Surrogate-model predictions

At the ML-estimated r²SCAN+rVV10 level, bcc Mo(100) on hexagonal Ti2AlC(0001) shows a work of separation of 4.38 J/m².